Approximate values: calculated results with some random noise added.

With the approximate HSE06+SOC functional, the conduction band offset of Cd$_{0.875}$Mg$_{0.125}$Se$_{0.375}$Te$_{0.625}$ with respect to CdS$_{0.25}$Te$_{0.75}$ for the CdS$_{1-x}$Te$_x$ (x = 0.75)/Cd$_{0.875}$Mg$_{0.125}$Se$_{0.375}$Te$_{0.625}$ heterojunction, (001) orientation, at the in-plane lattice constant of CdS$_{0.25}$Te$_{0.75}$ works out to 0.0 eV.
Going by approximate dielectric-dependent hybrid+SOC, the valence band offset of PbHf$_{0.5}$Ti$_{0.5}$O$_3$ with respect to SrTiO$_3$ for PbHf0.5Ti0.5O3/SrTiO3 on SrTiO3(001) should be about 0.8 eV.
Next is an amorphous Ti$_{0.50}$Si$_{0.50}$ contact on Si (sample 15) with As in place of the Si atom at site 4 in the film (adjacent to 6 Ti and 2 Si), where approximate r²SCAN (VASP, relaxed) puts the electron barrier height shift at about -0.06 eV.
Method: approximate r2SCAN; property: site energy when replacing gallium in the interior of GaAs, with the main interface site taken as zero; structure: the Sn-for-Ga or Sn-for-In substitution at the heterointerface of In$_{0.5}$Ga$_{0.5}$P on (001)-oriented GaAs (sheet concentration of 1.56×10¹⁴ atoms/cm²); value: about 0.06 eV.
For interstitial O in α-Al2O3 (R-3c), the charge-state transition level (+1/0) referenced to the VBM at the approximate PBE0 level of theory is 1.29 eV.
Approximate r2SCAN activation energy for diffusion for vacancy-assisted diffusion of substitutional Nb on Pt sites in Pt (Fm$\bar{3}$m, fcc) (remark: The lowest form has the vacancy as far from the guest as the definition allows, so they may repel, and be kept together only by the definition): 2.7 eV.
For the E$_b$ for neutral defects (isolated defects minus complex) for a nearest-neighbor F$_\text{S}$–N$_\text{S}$ pair in molybdenite (MoS$_2$) (P6$_3$/mmc), the approximate HSE06 value is 1.8 eV.
Approximate r2SCAN | a nearest-neighbor In$_\text{Si}$–Te$_\text{Si}$ pair in diamond cubic Si | lowest energy found relative to the nearest-neighbour configuration for defects 4.52 Å apart in charge state +1 | about 0.54 eV
Approximate r2SCAN site energy when replacing silicon in the interior of Si$_{0.25}$Ge$_{0.75}$, with the main interface site taken as zero for Mg substituting for Ge or Si at the interface of Ge grown on Si$_{0.25}$Ge$_{0.75}$(001) (sheet concentration of 1.59×10¹⁴ atoms/cm²) (remark: the alloy is an ordered stand-in): 0.17 eV.
Approximate r2SCAN charge-state transition level (−1/−3) referenced to the VBM for Zn on Y's site in cubic Y2O3 (Ia-3) (remark: some electrons of Zn_Y(-3) may be the host's own): 4.8 eV.
In this work, the valence band offset of RbLaSe$_2$ with respect to LaCuO$_2$ for RbLaSe$_2$(0001) deposited on LaCuO$_2$(01$\bar{1}$2) at the approximate r²SCAN+rVV10 with HSE06 band edges level is 2.12 eV.
